Neural-network predictions for real and hypothetical materials (not simulated directly)

* LaPd5In2 (Immm): ML-r²SCAN K0 112 GPa
* ZnO(0001)A [P6_3mc]/NaMgAs(001) [P4/nmm] heterojunction: ML-r²SCAN+rVV10 with HSE06 band edges valence band offset Ev(ZnO) − Ev(NaMgAs) -1.39 eV